formula & functional & remark & average number of nearest neighbors per atom \\
\hline
amorphous Lu30Sn28Se34S8 & ML-r2SCAN+rVV10 & a learned potential made the glass & 5 \\
amorphous lanthanum-tin-germanium-sulfur (54 at.% La, 18 at.% Sn, 11 at.% Ge and 17 at.% S) & ML-r2SCAN+rVV10 & a learned potential made the glass & 9 \\
amorphous Ge34Se66 & ML-r2SCAN+rVV10 & a learned potential made the glass & 3 \\
amorphous germanium-antimony-selenium (44 at.% Ge, 37 at.% Sb and 19 at.% Se) & ML-r2SCAN+rVV10 & a learned potential made the glass & 3 \\